1. Ga10H8NiO6 (space group C2/c): ML-r²SCAN+rVV10 P-wave velocity VP 3.97 km s⁻¹
2. Mo2TeSeS2 (space group P3m1): ML-r²SCAN+rVV10 Debye temperature from the mean phonon frequency 444 K
3. Sc2GeF8 (space group P-3m1): ML-r²SCAN hole effective mass in the ab plane 2.69 m_e
4. Ga3Pd4MgLa2 (space group P-4m2): ML-r²SCAN perceptual lightness L* 79.2
5. Sr2Zn3AuMo4 (space group P-4m2): ML-r²SCAN+rVV10 Im ε_inter at ħω = 2 eV 23.8
6. NbAgLi2O4 (space group Pmn2_1): ML-r²SCAN + spin-orbit coupling valence-band spin-splitting energy 15.18 meV
7. Ba10MgCoTe4N3 (space group P-4): ML-r²SCAN+rVV10 E_form (SOC) -1.12 eV/atom
8. Ga5Pd4Ni (space group P4/mmm): ML-r²SCAN lowest plasmon frequency 16.1 eV